These calculated values have been blurred a little, so none is exact.

[approximate hybrid DFT (HSE06)] The binding energy (positive if they attract) (between neutral defects) for carbon substituting for boron next to hydrogen at an interstitial site in h-boron nitride is 3.06 eV.
For aluminum substituting for hafnium next to a vacancy on the oxygen sublattice in hafnium zirconate (Pc, #7, ordered alloy), the binding energy (positive if they attract) (between neutral defects) expected from approximate hybrid DFT (HSE06) is 3.58 eV.
For the binding energy (positive if they attract) (between neutral defects) for S on O's site next to interstitial Cu in monoclinic HfO2 (P21/c) (remark: a level of S_O–Cu_i may be missing), the approximate hybrid DFT (HSE06) value is 0.32 eV.
Entry for germanium substituting for silicon next to antisite silicon on the nitrogen sublattice in β-trisilicon tetranitride (remark: Ge_Si–Si_N(0) can rearrange into a lower defect; Ge_Si–Si_N can rearrange into a lower defect): approximate hybrid DFT (HSE06) binding energy (positive if they attract) (between neutral defects) = about 1.95 eV.
Using approximate hybrid DFT (HSE06), we find that the binding energy (positive if they attract) (between neutral defects) for a boron-vacancy complex in diamond-cubic germanium (Fd-3m, #227) is -0.28 eV.
What does approximate hybrid DFT (HSE06) give for the binding energy (positive if they attract) (between neutral defects) of arsenic substituting for silicon next to a vacancy on the silicon sublattice in quartz (silicon(IV) oxide) (P3221, #154)? 3.34 eV.
Going by approximate hybrid DFT (HSE06), the binding energy (positive if they attract) (between neutral defects) for indium substituting for gallium next to indium substituting for gallium in wurtzite gallium mononitride should be -0.1 eV.
For reference, the approximate hybrid DFT (HSE06) binding energy (positive if they attract) (between neutral defects) for aluminum substituting for magnesium next to scandium substituting for magnesium in rock-salt magnesium monoxide is 0.05 eV.
